Estimates, from a fitted model

Columns: ML-estimated band gap [eV]; ML-estimated highest Raman-active frequency [cm⁻¹]; ML-estimated polycrystalline bulk modulus [GPa]; ML-estimated microhardness [HV]
Y1.6Sc0.4Se3: 1.4 250 63 290
Ca2Ni0.05Cu0.95O3: 1.7 670 122 712
BaNiC2O6: 4.2 1500 72 414
Fe2Se4Zn: 0.52 270 47.6 203
H5SrTb: 2.9 1400 56 412
Bi2Cd2O7: 1.9 650 141 615
Zn0.6Ni0.4Sb2O6: 3.1 820 177 974
Er0.7Sb0.3Te: 0.46 150 58 202